## CaCuGe [#194]
ML-GGA-PBEsol results
modulus of elasticity in shear: 31.6 GPa

## Ni2Y3O6 [#15]
ML-r²SCAN results
E_f: -2.81 eV atom⁻¹

## (1 3 1)-oriented CeGdY6O14 surface [#5], from the bulk band edges
ML-HSE results
ionization potential (IP): 6.61 eV

## non-crystalline Ta0.96Hf0.04O2.48
ML-r2SCAN+rVV10 results
remark: a learned potential made the glass
elastic modulus (E): 94 GPa

## non-crystalline Ga0.94Sr0.06O1.47
ML-r²SCAN results
remark: a learned potential made the glass
formation energy per atom: -2.28 eV atom⁻¹

## TlUO3I [#11]
ML-r²SCAN results
average electron effective mass: 23.4 mₑ

## a-ZrO₂-Nb₂O₅ (31.6 mol% Nb₂O₅, balance ZrO₂)
ML-r2SCAN with HSE06's shift results
remark: a learned potential made the glass; this method failed a lab check
estimated optical band gap (Tauc): 4.32 eV

## monolayer PtS2 on Ti(10-11)
ML-r2SCAN+rVV10 with HSE06 band edges results
remark: this method failed a lab check
Schottky barrier Φn: 2.00 eV

## P42/mbc SeO2(100) on I4/mmm PbF4(001)
ML-r2SCAN+rVV10 with HSE06 band edges results
hole barrier from SeO2 into PbF4: 1.81 eV

## Ti3AlO4 [#221]
ML-r²SCAN results
electrical resistivity at 300 K: 52 μΩ cm

## Cr(BF4)F2 [#111]
ML-r2SCAN+U results
E_f: -2.99 eV atom⁻¹

## BiCr(SeO3)3 [P212121]
ML-HSE results
estimated Eg: 4.36 eV